According to ML-r²SCAN, terbium tantalate (TbTaO4) in C2/c (remark: without LO-TO splitting) has an ω_max(Γ) of 814 cm^-1.
At the ML-r²SCAN level, BaSr7Al2Ga14As16 in Amm2 (remark: without LO-TO splitting) shows an ω_max(Γ) of 327 cm^-1.
According to ML-PBEsol+U, SnAs3N8 in P1 (remark: without LO-TO splitting) has an ω_max(Γ) of 1901 cm^-1.
At the ML-HSEsol level, Cs2RbInBiAs in Ima2 (remark: without LO-TO splitting) shows an ω_max(Γ) of 189 cm^-1.
According to ML-r²SCAN, lanthanum tungsten nitride (LaWN3) in C2/c (remark: without LO-TO splitting) has an ω_max(Γ) of 1026 cm^-1.
At the ML-r²SCAN level, FrAs4O6Br in P6/mmm (remark: without LO-TO splitting) shows an ω_max(Γ) of 787 cm^-1.
At the ML-r2SCAN+rVV10 level, the sodium barium strontium telluride Na6Ba2SrTe6 in Pnma (remark: without LO-TO splitting) shows an ω_max(Γ) of 190 cm^-1.
At the ML-r²SCAN level, ZnInON in Pca21 (remark: without LO-TO splitting) shows an ω_max(Γ) of 608 cm^-1.
According to ML-r²SCAN, lanthanum digermanide (LaGe2) in Cmmm (remark: without LO-TO splitting) has an ω_max(Γ) of 232 cm^-1.
According to ML-r²SCAN, Li2TiIn in Fm-3m (remark: without LO-TO splitting) has an ω_max(Γ) of 377 cm^-1.
At the ML-r2SCAN+rVV10 level, Ga8Te3S5 in R3m (remark: without LO-TO splitting) shows an ω_max(Γ) of 366 cm^-1.
According to ML-r²SCAN, the magnesium tantalum oxide Mg3Ta6O11 in P-3m1 (remark: without LO-TO splitting) has an ω_max(Γ) of 709 cm^-1.
According to ML-r2SCAN+rVV10, the tantalum sulfide Ta16S31 in R3m (remark: without LO-TO splitting) has an ω_max(Γ) of 412 cm^-1.
According to ML-r²SCAN, the scandium molybdenum oxide Sc6MoO12 in R-3 (remark: without LO-TO splitting) has an ω_max(Γ) of 810 cm^-1.
At the ML-r²SCAN level, RbAg5Se2S in P3 (remark: without LO-TO splitting) shows an ω_max(Γ) of 248 cm^-1.
At the ML-r2SCAN+U level, the lutetium bismuth iron oxide LuBi2FeO6 in R3 (remark: without LO-TO splitting) shows an ω_max(Γ) of 643 cm^-1.
At the ML-HSEsol level, Sr2ZnO2Cl2 in C2/m (remark: without LO-TO splitting) shows an ω_max(Γ) of 687 cm^-1.
At the ML-r²SCAN level, intermetallic Cu7Co in Fm-3m (remark: without LO-TO splitting) shows an ω_max(Γ) of 272 cm^-1.
At the ML-r2SCAN+rVV10 level, Cs3RaMn6Br16Cl in P212121 (remark: without LO-TO splitting) shows an ω_max(Γ) of 236 cm^-1.
According to ML-r²SCAN, YbAlB in P-6m2 (remark: without LO-TO splitting) has an ω_max(Γ) of 668 cm^-1.
At the ML-r²SCAN level, the hafnium tin oxide HfSnO4 in Cmmm (remark: without LO-TO splitting) shows an ω_max(Γ) of 773 cm^-1.
According to ML-r²SCAN, Hf3Sb6Pb3O22 in Pn-3 (remark: without LO-TO splitting) has an ω_max(Γ) of 814 cm^-1.
At the ML-r²SCAN level, Fr3Sr2Sc4Pb2F23 in Cc (remark: without LO-TO splitting) shows an ω_max(Γ) of 545 cm^-1.
At the ML-r2SCAN+rVV10 level, AgZn2InTe4 in I-42m (remark: without LO-TO splitting) shows an ω_max(Γ) of 183 cm^-1.